# Estimates from a network trained on simulations for materials that may not exist (not simulated directly)

Calculations on Zn8Se18O41(BO3)2 (P1) with ML-r2SCAN meta-GGA yield a static permittivity of 9. Calculations on Sc2Pb2Se2S3 (#164) with ML-HSE06 hybrid DFT yield an estimated band gap of 1.6 eV.